tetragonal Ag2MgSnSe4 (I-42m); ML-r2SCAN+rVV10 and r2SCAN; hole Frohlich coupling: 0.58
HoOI (P4/nmm); ML-r2SCAN; hole Frohlich coupling: 3.3
orthorhombic ZnHg2S3 (Fdd2); ML-r2SCAN; hole Frohlich coupling: 1.22
Rb3CdH5 (I4/mcm); ML-r2SCAN; hole Frohlich coupling: 4.5
K6Na2LiY3F18 (Pbcm); ML-r2SCAN; hole Frohlich coupling: 26.2
orthorhombic TlBaBS4 (Pnma); ML-r2SCAN+rVV10 and r2SCAN; hole Frohlich coupling: 3.5
Y4I9Cl3 (R-3c); ML-r2SCAN; hole Frohlich coupling: 3.6
monoclinic TiZnSO6 (P2); ML-r2SCAN; hole Frohlich coupling: 5.4
orthorhombic BaYCuS3 (Cmcm); ML-r2SCAN; hole Frohlich coupling: 1.97
orthorhombic Ba2ZrOSe3 (Immm); ML-r2SCAN; hole Frohlich coupling: 2.29
orthorhombic Y3ScO6 (Cmc21); ML-r2SCAN; hole Frohlich coupling: 4.6
MgZn2Se3 (Imm2); ML-r2SCAN+rVV10 and r2SCAN; hole Frohlich coupling: 1.03